Machine-learning estimates, not calculations

{"formula": "cubic PtAl(110) with a cubic Ir(100) overlayer", "xc": "ML-estimated r²SCAN+rVV10", "interface separation energy [J m⁻²]": 4.48}
{"formula": "Pm-3m LaSn3(110) on P-62m SrP(10-10)", "xc": "ML-estimated r²SCAN+rVV10", "remark": "this method failed a lab check: work of separation", "interface separation energy [J m⁻²]": 1.35}
{"formula": "tetragonal ThOS(001) with an orthorhombic ScSi(001) overlayer", "xc": "ML-estimated r²SCAN+rVV10", "remark": "this method failed a lab check: work of separation", "interface separation energy [J m⁻²]": 0.84}
{"formula": "ZrSi2-type HfGe2(001) with a hexagonal Ti5Si3(10-10) overlayer", "xc": "ML-estimated r²SCAN+rVV10", "interface separation energy [J m⁻²]": 3.71}